Estimates from a network trained on simulations for real and hypothetical materials (not calculations).

Formula & Symmetry & System & Method & Remark & Result \\
\hline
TaC(100) on a KLaTe$_2$(0001) substrate & - & - & ML-r²SCAN+rVV10 & this method failed a lab check & ideal work of separation 0.28 J/m^2 \\
Hf9Sc20Co3As12P6 & P4mm & - & ML-r2SCAN & - & formation enthalpy -1.26 eV/atom \\
monoclinic Ag$_2$ZrSe$_3$ & C2/m & - & ML-r2SCAN & - & static k value 20.4 \\
amorphous In52Bi38Ta10 oxide & - & - & ML-r²SCAN+rVV10 & a learned potential made the glass & material density 7.73 g/cm³ \\
orthorhombic V$_2$W$_3$Cr & Cmmm & - & ML-r2SCAN & - & electron-phonon resistivity at 300 K 7.0 micro-ohm cm \\
hexagonal MgZr$_3$Pt$_4$ & P6$_3$/mmc & - & ML-r2SCAN & - & formation enthalpy -1.06 eV/atom \\
hexagonal MnPtGa & P$\bar{6}$2m & neutral manganese vacancy, Mn-rich chemical potentials & ML-r2SCAN & - & E$_f$ 1.32 eV \\
Ra2ZnAg3As13 & Ibam & - & ML-r²SCAN+rVV10 & - & formation enthalpy -0.31 eV/atom \\